# ML estimates for known or invented materials

Crystal	Theory	Remark	Energy of formation ΔE_f [eV/atom]
a-PLaSiOxNy (P:La:Si = 62:22:16, O:N = 50:50)	ML-r2SCAN+rVV10	a learned potential made the glass	-1.95
amorphous Pb39Zr33Ti20Si8 oxide	ML-r2SCAN+rVV10	a learned potential made the glass	-2.81